# Approximate values from a learned model for possibly hypothetical materials

ML-r²SCAN+rVV10 run on GaCa₃Sb₃ (space group Pnma, #62) finished: heat of formation = -0.99 eV/atom